Values estimated by a neural network.

ML-r2SCAN with hybrid band edges run on a-B0.8Si0.2O1.6 on top of Si3Ge (remark: a learned potential made the glass; this method failed a lab check) finished: electron barrier = 3.91 eV
ML-r2SCAN with hybrid band edges run on a-LuO0.91N0.39 on top of 4H-SiC (remark: a learned potential made the glass; this method failed a lab check) finished: electron barrier = -0.37 eV
ML-r2SCAN with hybrid band edges run on a-Sc0.9Si0.1O1.55 on top of Si (remark: a learned potential made the glass; this method failed a lab check) finished: electron barrier = 1.67 eV
ML-r2SCAN with hybrid band edges run on a-Be0.6Hf0.4O1.4 on top of 4H-SiC (remark: a learned potential made the glass; this method failed a lab check) finished: electron barrier = 1.33 eV